Estimates, from a fitted model

For each compound: ML-estimated optical refractive index; ML-estimated bulk modulus K [GPa]; ML-estimated band gap energy [eV]; ML-estimated Debye θ [K]
Na₂BaFeF₇ | 1.5 46.7 3.94 330
Tl2AsIO4 | 2.1 28.3 3.03 157
As₁₀Be₂Cd₃Si₅ | 3.3 78 1.84 332
Co0.7Fe0.3Br3 | 2.4 14.0 1.88 138
K₆BeSnP₄ | 2.5 22.2 1.44 239
calcium orthoarsenate (Ca₃(AsO₄)₂) | 1.7 89 5.40 449
Na₂NiH₄(SO₅)₂ | 1.5 47.5 4.95 457
KAg₂Si₁₂B₃O₃₀ | 1.6 75 5.19 504
NSbSr₂Zn | 3.1 52 1.04 262
Ba₀.₈₃₇₁Hg₀.₀₃₄₉Ca₀.₉₈₃Sr₀.₁₄₇C₂O₆ | 1.7 62 5.61 371
SnPb2F6 | 1.9 40.6 4.45 182
La₆Be₃Tl₂O₁₃ | 2.1 106 4.03 348
CuAs₀.₂₅P₀.₇₅O₅.₅H₄ | 1.6 44.0 3.52 426
K2NaFeF6 | 1.4 45.6 3.92 387
GaAuBr₆ | 2.2 10.4 1.98 113
selenium monoxide (SeO) | 2.1 18.6 3.07 189
H₈PtN₂Cl₄O | 1.8 18.8 2.66 239
SrSn₄Ag₈Se₁₀ | 3.4 41.3 1.01 161
Cs₃Pt₂Br₇ | 1.8 10.8 1.91 103
HAuC₂N₂ | 1.9 13.3 3.13 173
Ti₂La₆Se₈O₅ (space group P2₁/m, monoclinic) | 2.9 65 0.51 255
Na₃MnNbCO₇ | 1.8 73 2.92 417
ZrTa₂O₇ (space group C2/m, monoclinic) | 2.2 170 3.79 450
SrLi₂O₂ | 1.8 80 6.29 550
Hg₄S₅Se | 3.0 35.0 1.62 153
K0.99Tl0.01Br (space group Fm-3m) | 1.6 14.9 6.91 166
Cs2NaTmF6 | 1.5 36.4 9.85 253
Be₁.₄Sr₀.₆GeO₄ | 1.7 110 5.72 542
NaCr(MnO₃)₂ | 2.3 72 1.34 453
K₈Ga₆Hg₅O₁₈ | 1.8 59 3.00 254
Ca₃Al₁.₆Ga₀.₄H₁₂O₁₂ | 1.6 57 6.22 521
Tl₂Cd₂Cl₃O₁₂ | 1.7 29.4 4.62 203